formula & space group & case & method & remark & result \\
\hline
a-Zr$_{0.9}$Cd$_{0.1}$O$_{1.9}$/GaN heterojunction & - & - & ML-r²SCAN with hybrid band edges & a learned potential made the glass; this method failed a lab check & electron barrier 1.21 eV \\
Ta$_2$Ga$_2$C & P6$_3$/mmc, #194 & - & ML-r2SCAN & - & mean linear thermal expansion at 300 K 7.4 ppm/K \\
amorphous Ga17Ge14Te69 & - & - & ML-r2SCAN & a learned potential made the glass & static dielectric constant 23.4 \\
Lu$_3$NbO$_7$ & Cmcm, #63 & - & ML-r²SCAN and HSE06 & - & electronic permittivity 4.31 \\
monolayer TiS3 on Ir(111) & - & - & ML-r²SCAN+rVV10 & - & unrelaxed work of separation 2.11 J/m² \\
Fe3Al on amorphous ZrO2 & - & - & ML-r2SCAN & a learned potential made the glass & unrelaxed work of separation 2.31 J/m² \\
Au$_2$HfO$_5$ & P2/m, #10 & Au-on-Hf antisite defect ($\mathrm{Au_{Hf}}$) & ML-r²SCAN with HSE06 band edges & further charges may be stable & transition level above valence band (+1/0) 0.72 eV \\
Zr2OsPtSb2 & P-4m2 & (112) surface & ML-r2SCAN & - & surface energy 1.74 J/m2 \\
elemental tin & Fd$\bar{3}$m, #227 & Nb as a dilute alloying solute & ML-r2SCAN & - & heat of solution from its element 2.75 eV \\
film of Mo$_5$Si$_3$ (110) on AlF$_3$ (11$\bar{2}$0) & - & - & ML-r²SCAN+rVV10 with HSE06 band edges & this method failed a lab check & electron barrier 2.96 eV \\
film of Al (100) on BaAgP (10$\bar{1}$0) & - & - & ML-r²SCAN+rVV10 with HSE06 band edges & this method failed a lab check & electron barrier 0.65 eV \\
In$_x$Ga$_{1-x}$N (x = 0.375)/GaN on ZnO(10$\bar{1}$0) & - & - & ML-HSE06+SOC & this method failed a lab check & electron barrier from the first layer into the second 0.80 eV \\